Estimates for ideal, clean interfaces

Formula & Functional & Remark & Work of separation W_sep [J/m2] \\
\hline
rhombohedral SrCN2 (01-12)/trigonal MgAl2C2 (10-11) & surrogate r²SCAN+rVV10 & - & 1.02 \\
tetragonal BaNb4O6 (001)/cubic Pd3Sn (110) & surrogate r²SCAN+rVV10 & - & 1.63 \\
tetragonal ZrO2 (100)/orthorhombic RuSb2 (110) & surrogate r²SCAN+rVV10 & - & 0.79 \\
R-3m Al4C3(0001) on C2/m ZnV2O6(10-1) & surrogate r²SCAN+rVV10 & - & 1.02 \\
rhombohedral Ti2O3 (01-12)/cubic YPt2 (110) & surrogate r²SCAN+rVV10 & - & 2.14 \\
Bi2O3 (−101) with a Na (110) overlayer & surrogate r²SCAN+rVV10 & this method failed a lab check: a work of adhesion's change between two substrates & 0.77 \\
tetragonal Mo5Si3 (110)/cubic HfRu (100) & surrogate r²SCAN+rVV10 & - & 4.6 \\
tetragonal CdSnP2 (100)/orthorhombic CaNb2O4 (100) & surrogate r²SCAN+rVV10 & - & 1.22 \\
Fm-3m Ir(110) on P4/mbm Mo3B2(100) & surrogate r²SCAN+rVV10 & - & 5.63 \\
cubic Ba3SnO (110)/monoclinic CoGe (001) & surrogate r²SCAN+rVV10 & - & 1.75 \\
tetragonal TaP (001)/rhombohedral AgInO2 (01-12) & surrogate r²SCAN+rVV10 & this method failed a lab check: work of separation & 3.17 \\
tetragonal CaMoO4 (112)/cubic CaF2 (111) & surrogate r²SCAN+rVV10 & - & 0.83 \\
cubic Bi2Sn2O7 (110)/cubic MgSc2S4 (110) & surrogate r²SCAN+rVV10 & - & 1.27 \\
P42/mnm TiO2(100) on F-43m YNiSb(100) & surrogate r²SCAN+rVV10 & - & 1.55 \\
hexagonal Hf5Ge3 (10-10)/cubic K2SiF6 (110) & surrogate r²SCAN+rVV10 & this method failed a lab check: work of separation & 0.9 \\
Pnma PtSi(011) on P-6m2 ZrTe(10-11) & surrogate r²SCAN+rVV10 & - & 2.47 \\